ML-HSE gives MoHf3N6 (R3) an electronic permittivity of 9.6.

ML-r²SCAN gives TiZrSi4O12 (Cm) an electronic permittivity of 2.81.